| crystal | space group | theory | shear elastic modulus [GPa] |
|---|---|---|---|
| Gd15Te12OsSe12 | Fdd2 | ML-r2SCAN+rVV10 | 24.8 |
| RaTi15P12O6 | P2_1/m | ML-DFT-r2SCAN | 56 |
| Ag5SeF2 | Cm | ML-DFT-r2SCAN | 13.9 |
| UFe2SiB | Cmcm | ML-DFT-r2SCAN | 86 |
| La3Ti4In2N10 | I2_12_12_1 | ML-DFT-r2SCAN | 75 |
| Ba12In2TeRhO2 | Pmma | ML-DFT-r2SCAN | 11.1 |
| La2CuPd4Ga3 | I4/mmm | ML-DFT-r2SCAN | 17.7 |
| Na4TaIn5P8 | Cmc2_1 | ML-r2SCAN+rVV10 | 17.6 |
| LaMn2Zn2Ga8Rh4 | R-3m | ML-DFT-r2SCAN | 54 |
| BaNdCoO4 | I4mm | ML-DFT-r2SCAN | 82 |
| SnTaB4 | P6/mmm | ML-DFT-r2SCAN | 90 |
| PdCu5Ca6 | Cmmm | ML-DFT-r2SCAN | 22.4 |
| Na2MgZrSe4 | I-4c2 | ML-r2SCAN+rVV10 | 17.5 |
| Ga2P2HBr | Pmn2_1 | ML-r2SCAN+rVV10 | 20.1 |
| Hf3Pd4 | F-43m | ML-DFT-r2SCAN | 37.7 |
| W2AlSi3 | P4mm | ML-DFT-r2SCAN | 164 |